Estimated by a model fitted to DFT

ML-estimated HSE06 run on monoclinic HfO₂, O–Cu defect pair (Oᵢ–Cu_Hf) finished: binding energy Eb (Cu_Hf× + Oᵢ• → (Cu_Hf-Oᵢ)•, positive means attraction) = 1.68 eV
surrogate HSE06 run on cubic Y₂O₃ in Ia-3, no. 206, N–Fe defect pair (N_O–Fe_Y) finished: binding energy Eb (Fermi level in the middle of the gap, positive means attraction) = 0.66 eV
surrogate HSE06 run on InP, Zn–B defect pair (Zn_In–B_In) finished: binding energy Eb (B_In× + Zn_In′ → (B_In-Zn_In)′, positive means attraction) = -0.05 eV
estimated HSE06 run on ordered Hf₀.₅Zr₀.₅O₂ in Pc, no. 7, zirconium divacancy (V_Zr–V_Zr), chemically ordered alloy finished: binding energy Eb (V_Zr′ + V_Zr′ → (V_Zr-V_Zr)′′, positive means attraction) = 1.42 eV
ML-HSE06 run on rhombohedral LaAlO3 in R-3c, Ge on La's site next to Ge on La's site finished: binding energy Eb (Ge_La′′′ + Ge_La′ → (Ge_La-Ge_La)′′′′, positive means attraction) = 0.48 eV
estimated HSE06 run on wurtzite AlN in P63mc, interstitial H next to interstitial N finished: binding energy Eb (Fermi level in the middle of the gap, positive means attraction) = 2.5 eV
ML-HSE06 run on h-BN in P63/mmc, As on B's site next to interstitial H finished: binding energy Eb (Fermi level at the conduction band minimum, positive means attraction) = 0.56 eV
ML-predicted HSE06 run on InGaZnO₄ in P2/m, no. 10, H–Sn defect pair (Hᵢ–Sn_Ga), chemically ordered alloy finished: binding energy Eb (Fermi level in the middle of the gap, positive means attraction) = -0.36 eV